Predictions of a model fitted to DFT for possibly hypothetical materials

Compound & Space group & Functional & Remark & Result \\
\hline
orthorhombic Co-Pd compound Co₃Pd₅ & Cmmm, No. 65 & ML-r2SCAN & - & ωp 5.7 eV \\
ZrSi₂(111) (C49 structure)/Bi(0001) interface & - & ML-r²SCAN+rVV10 & this method failed a lab check & separation work 0.7 J m-2 \\